Calculated results with some random noise added

With approximate HSE06, we obtain for interstitial boron (B(i)) diffusion in hafnium oxide (space group Pca2_1) (polar orthorhombic, q = -1) a migration barrier along [1 0 0] of 1.43 eV.